Learned estimates of DFT results:

compound  theory  remark  estimated Tauc gap [eV]
a-LaZrAlOxNy (La:Zr:Al = 56:26:18, O:N = 95:5)  ML-r²SCAN with HSE06's shift  a learned potential made the glass; this method failed a lab check  4.36